La7Al2SnPd2 (space group Immm) by ML-DFT (r2SCAN) -> B_0 48.1 GPa
Ga2LiPS2 (space group I-4m2), (001)-oriented surface by ML-r2SCAN+rVV10 -> ionisation energy 4.13 eV
Fm-3m Al(110) on R-3m NaLuS2(10-14) by ML-r2SCAN+rVV10 with HSE06 band edges (remark: this method failed a lab check) -> electron barrier height 0.72 eV
SrTe (space group Fm-3m), Cu_Sr by ML-r2SCAN+rVV10 with HSE06 band edges (remark: further charges may be stable) -> acceptor ionization energy (0/1-) 0.62 eV